Learned estimates of DFT results for materials that may not exist (not first-principles results).

strontium zinc sulfide (Sr2ZnS3) in #62, Li_Zn defect by ML-r2SCAN with HSE06 band edges (remark: further charges may be stable) -> (-/0) acceptor level above the valence band 0.5 eV
Gd2La9Na3Cl8O14 in #119 by ML-DFT-PBEsol (remark: without LO-TO splitting) -> highest optical phonon frequency at Γ 523 1/cm
intermetallic TaIr3 in #221, Ir–Ta antisite pair, charge: 0 by ML-DFT (r2SCAN) -> formation energy of a close antisite pair 4.1 eV
interface between Pd(001) and LaInO3(100) by ML-r2SCAN+rVV10 with HSE06 band edges -> electron barrier height 2.0 eV
Au(111) [Fm-3m]/Pt2B(0001) [P63/mmc] interface, lattice match 3 by ML-r2SCAN+rVV10 (remark: this method failed a lab check) -> separation work 3.0 J m⁻²
Cr3ZnN in Pm-3m by ML-DFT-PBEsol -> formation enthalpy -0.2 eV per atom
BaSb2O6(10-11) [P-31m]/Ti2AlN(0001) [P63/mmc] interface by ML-r2SCAN+rVV10 (remark: this method failed a lab check) -> separation work 4.8 J m⁻²
β-AlGaO3/β-Al1.5In0.5O3 on β-Ga2O3(−201) by an ML model of a dielectric-dependent hybrid + spin-orbit coupling (remark: this method failed a lab check) -> conduction band discontinuity ΔEc (positive if higher in the second layer) 0.2 eV
TiCdTeO6 in #71 by ML-DFT (r2SCAN) -> electronic part of the relative permittivity at the r²SCAN level 4.5
amorphous Si55La45 oxide by ML-DFT (r2SCAN) (remark: a learned potential made the glass) -> per-atom formation energy -3.3 eV per atom
CaFrAsO4 in #65, V_Fr^× defect, Fr-rich by ML-DFT (r2SCAN) -> energy of formation 5.1 eV
nickel indium antimonide (Ni4InSb) in #63 by ML-DFT (r2SCAN) -> rigidity modulus 56 GPa
francium zinc chromium fluoride (FrZnCrF6) in #74 by ML-r2SCAN+U, with PBEsol+U's ε∞ -> static relative permittivity 8
Sc2La4Te3S6 (110) in #62 by ML-r2SCAN+rVV10 -> ionization energy 5.2 eV
C9H18Ti4O6 in P1 by ML-r2SCAN+rVV10 -> mh* 10 m₀
AgTaO3/LaSc0.25Lu0.75O3 on SrSnO3(001) by an ML model of a dielectric-dependent hybrid + spin-orbit coupling (remark: this method failed a lab check) -> valence band discontinuity ΔEv (positive if higher in the first layer) 0.2 eV